ML-r²SCAN predicts that ErS2Ge2 (space group #139) has a Drude plasma frequency of 4.91 eV.

ML-r²SCAN predicts that Ni3Ir6PdRh6 (space group P-3) has a Drude plasma frequency of 4.45 eV.

ML-r²SCAN gives ZrTi4Ni (space group #123) a Drude plasma frequency of 3.63 eV.

ML-r²SCAN gives Ca18Sc3Ag3RuRh3 (space group #123) a Drude plasma frequency of 2.12 eV.